* Cr₃Sc₂V (P4/mmm): ML-r2SCAN meta-GGA plasma frequency 3.2 eV
* BaIrSi (Pnma): ML-r2SCAN meta-GGA plasma frequency 3.0 eV
* Ba₅Ca₂ (Pm3̄m): ML-r2SCAN meta-GGA plasma frequency 1.5 eV
* Ba2AlSe4 (P21/m): ML-r²SCAN+rVV10 plasma frequency 3.2 eV
* V8Cr2Co (C2/m): ML-r2SCAN meta-GGA plasma frequency 4.1 eV
* Nb₃NiSe₆ (P6₃22): ML-r²SCAN+rVV10 plasma frequency 1.8 eV
* CoMnY₄ (F4̄3m): ML-r2SCAN meta-GGA plasma frequency 1.2 eV
* SrPt2AlSi (P4/nmm): ML-r2SCAN meta-GGA plasma frequency 4.8 eV